Values estimated by a neural network for materials that may not exist (not simulated directly).

BaSi on ZnO(0001) was studied in ML-r²SCAN, where its interface energy equals -2.24 J/m². the Ru2Si/AlGaAs2(001) interface was studied in ML-r²SCAN, where its interface energy equals 1.13 J/m². Within ML-r²SCAN, the ScNiSi/3C-SiC(110) interface is found to have an interface energy of 2.15 J/m². the YGa/InGaP2(001) interface was studied in ML-r²SCAN, where its interface energy equals -0.90 J/m². Within ML-r²SCAN, the HfNi2Ga/ZnTe(110) interface is found to have an interface energy of 0.65 J/m². Within ML-r²SCAN, the ScPd2Ga/AlGaN2(000-1) interface is found to have an interface energy of 0.63 J/m². the ScB2/6H-SiC(0001) interface was studied in ML-r²SCAN, where its interface energy equals 0.78 J/m². Within ML-r²SCAN, the Pt3In/AlGaN2(10-10) interface is found to have an interface energy of 1.56 J/m². the ScCu/SiGe(001) interface was studied in ML-r²SCAN, where its interface energy equals -0.84 J/m². Within ML-r²SCAN, the Pd3P/CdZnTe2(001) interface is found to have an interface energy of 0.65 J/m². Within ML-r²SCAN, ErPt2 on InAlAs2(001) is found to have an interface energy of 0.46 J/m². Within ML-r²SCAN, CaSi2 on InGaAs2(001) is found to have an interface energy of -0.56 J/m². the AuZn/Ge(111) interface was studied in ML-r²SCAN, where its interface energy equals 0.59 J/m². the Ni2In3/6H-SiC(0001) interface was studied in ML-r²SCAN, where its interface energy equals 1.73 J/m². Within ML-r²SCAN, PdPb2 on GaSb(001) is found to have an interface energy of 0.46 J/m². Within ML-r²SCAN, the Sc3Si5/Ga2AsP(110) interface is found to have an interface energy of 0.17 J/m². the WIr/BeTe(110) interface was studied in ML-r²SCAN, where its interface energy equals 1.60 J/m². Within ML-r²SCAN, V on In2AsP(110) is found to have an interface energy of -0.19 J/m². IrSn on AlN(000-1) was studied in ML-r²SCAN, where its interface energy equals 2.15 J/m². Within ML-r²SCAN, the RhSi/GaAs(110) interface is found to have an interface energy of 1.26 J/m². Within ML-r²SCAN, Cu3Se2 on AlGaN2(0001) is found to have an interface energy of 1.32 J/m². Rh3Se8 on diamond(111) was studied in ML-r²SCAN, where its interface energy equals 3.70 J/m². Pt2Ga3 on GaP(001) was studied in ML-r²SCAN, where its interface energy equals 0.97 J/m². Within ML-r²SCAN, CuAl2 on AlP(001) is found to have an interface energy of 1.04 J/m².